{"formula": "BiAlNbRb2S2Cl9", "sg": "P2_1", "xc": "ML-r2SCAN+rVV10", "electron effective mass m* [m_0]": 6.2}
{"formula": "CsK2Rb3Np6O24", "sg": "R-3m", "xc": "ML-r2SCAN", "electron effective mass m* [m_0]": 14.6}